Estimated by a model fitted to DFT

crystal, space group, system, theory, result
rhombohedral LAO, "R-3c, rhombohedral", "germanium diffusing interstitially, q=-2", ML-predicted hybrid DFT (HSE06), migration barrier 1.16 eV
tetragonal STO, -, lanthanum at the strontium position paired with yttrium at the strontium position, ML-estimated hybrid DFT (HSE06), binding energy (positive if they attract) (La_Sr(+1) + Y_Sr(+1) → La_Sr–Y_Sr(+2)) -0.19 eV